Q: What does ML-r2SCAN meta-GGA give for RbMoS2 in P21/m (at 300 K)?
A: The lattice thermal conductivity at a crystallite size of 100 nm is 2.96 W/mK.

Task: estimate the ML-r2SCAN+rVV10 result for Cu₂La₂Te₃S in C2, monoclinic (T = 300 K).
Answer: lattice thermal conductivity at a crystallite size of 100 nm 1.09 W/mK

Q: What does ML-r2SCAN+U give for Mg₉Zn₂O₁₀(OH)F in P2/m, monoclinic (T = 300 K)?
A: The lattice thermal conductivity at a crystallite size of 100 nm is 6.9 W/mK.

Q: What does ML-r2SCAN+rVV10 give for GaTeSe in Pnma (at 300 K)?
A: The lattice thermal conductivity at a crystallite size of 100 nm is 1.82 W/mK.

Task: estimate the ML-r2SCAN meta-GGA result for MgZn₂S₃ in Cmc2₁, orthorhombic (T = 300 K).
Answer: lattice thermal conductivity at a crystallite size of 100 nm 5.9 W/mK

Q: What does ML-r2SCAN+rVV10 give for FrZrTlBr₆ in P2₁/c, monoclinic (T = 300 K)?
A: The lattice thermal conductivity at a crystallite size of 100 nm is 0.330 W/mK.

Task: estimate the ML-r2SCAN meta-GGA result for Na₂Bi₄O₇ in C2/c, monoclinic (T = 300 K).
Answer: lattice thermal conductivity at a crystallite size of 100 nm 1.01 W/mK

Q: What does ML-r2SCAN+rVV10 give for MgZnTe₂ in I-42d, tetragonal (T = 300 K)?
A: The lattice thermal conductivity at a crystallite size of 100 nm is 4.34 W/mK.

Task: estimate the ML-r2SCAN meta-GGA result for B₄PF₉ in Pnma, orthorhombic (T = 300 K).
Answer: lattice thermal conductivity at a crystallite size of 100 nm 0.86 W/mK

Q: What does ML-r2SCAN+rVV10 give for Y₂Se₂S in R3m, rhombohedral (T = 300 K)?
A: The lattice thermal conductivity at a crystallite size of 100 nm is 2.78 W/mK.

Task: estimate the ML-r2SCAN+rVV10 result for MgSrTe2 in R3m (at 300 K).
Answer: lattice thermal conductivity at a crystallite size of 100 nm 2.31 W/mK

Q: What does ML-r2SCAN+U give for Y₃Co₄PO₁₃ in P1, triclinic (T = 300 K)?
A: The lattice thermal conductivity at a crystallite size of 100 nm is 1.73 W/mK.

Task: estimate the ML-r2SCAN+U result for CsV(PO₄)₂ in P-3, trigonal (T = 300 K).
Answer: lattice thermal conductivity at a crystallite size of 100 nm 2.09 W/mK

Q: What does ML-r2SCAN meta-GGA give for Ga₆PIr₃O₁₇ in P1, triclinic (T = 300 K)?
A: The lattice thermal conductivity at a crystallite size of 100 nm is 4.11 W/mK.

Task: estimate the ML-r2SCAN meta-GGA result for BaCa3Si2 in Pmc21 (at 300 K).
Answer: lattice thermal conductivity at a crystallite size of 100 nm 1.13 W/mK

Task: estimate the ML-r2SCAN meta-GGA result for LiLaO₂ in R-3m, rhombohedral (T = 300 K).
Answer: lattice thermal conductivity at a crystallite size of 100 nm 2.98 W/mK

Q: What does ML-r2SCAN meta-GGA give for Y₄TiGe₂Te₉F₆ in Pbca, orthorhombic (T = 300 K)?
A: The lattice thermal conductivity at a crystallite size of 100 nm is 0.94 W/mK.

Task: estimate the ML-r2SCAN meta-GGA result for ErP₅ in P2₁/m, monoclinic (T = 300 K).
Answer: lattice thermal conductivity at a crystallite size of 100 nm 4.15 W/mK

Task: estimate the ML-r2SCAN+U result for YFeO₃ in Pnma, orthorhombic (T = 300 K).
Answer: lattice thermal conductivity at a crystallite size of 100 nm 4.06 W/mK

Task: estimate the ML-r2SCAN meta-GGA result for Li₉NTe₃ in Pm-3m, cubic (T = 300 K).
Answer: lattice thermal conductivity at a crystallite size of 100 nm 1.77 W/mK

Task: estimate the ML-r2SCAN+rVV10 result for Ca₈SbAs₇Se₂₄ in P1, triclinic (T = 300 K).
Answer: lattice thermal conductivity at a crystallite size of 100 nm 0.50 W/mK

Q: What does ML-r2SCAN+U give for Ca₂P₃O₈ in C2/m, monoclinic (T = 300 K)?
A: The lattice thermal conductivity at a crystallite size of 100 nm is 2.48 W/mK.

Task: estimate the ML-r2SCAN meta-GGA result for Ca₂PdH₄ in I4/mmm, tetragonal (T = 300 K).
Answer: lattice thermal conductivity at a crystallite size of 100 nm 3.74 W/mK

Q: What does ML-r2SCAN+U give for Ba2MnWO6 in R3 (at 300 K)?
A: The lattice thermal conductivity at a crystallite size of 100 nm is 2.23 W/mK.

Task: estimate the ML-r2SCAN+rVV10 result for SrHBr in P4/nmm, tetragonal (T = 300 K).
Answer: lattice thermal conductivity at a crystallite size of 100 nm 2.99 W/mK

Q: What does ML-r2SCAN+rVV10 give for Rb₂Mg₃Be₉Te₁₄ in P1, triclinic (T = 300 K)?
A: The lattice thermal conductivity at a crystallite size of 100 nm is 1.24 W/mK.

Task: estimate the ML-r2SCAN meta-GGA result for MgHg₂Te₃ in Imm2, orthorhombic (T = 300 K).
Answer: lattice thermal conductivity at a crystallite size of 100 nm 0.47 W/mK

Q: What does ML-r2SCAN+rVV10 give for SnAsSe in Pnma, orthorhombic (T = 300 K)?
A: The lattice thermal conductivity at a crystallite size of 100 nm is 1.84 W/mK.

Task: estimate the ML-r2SCAN+rVV10 result for Sr2GeTe2S2 in P63/mmc (at 300 K).
Answer: lattice thermal conductivity at a crystallite size of 100 nm 0.85 W/mK

Q: What does ML-r2SCAN+rVV10 give for Y₅AgS₈ in F-43m, cubic (T = 300 K)?
A: The lattice thermal conductivity at a crystallite size of 100 nm is 1.53 W/mK.

Q: What does ML-r2SCAN meta-GGA give for MgMnCr₄Se₈ in P2, monoclinic (T = 300 K)?
A: The lattice thermal conductivity at a crystallite size of 100 nm is 3.84 W/mK.

Q: What does ML-r2SCAN+rVV10 give for CaMn₂BiAs in P3m1, trigonal (T = 300 K)?
A: The lattice thermal conductivity at a crystallite size of 100 nm is 2.20 W/mK.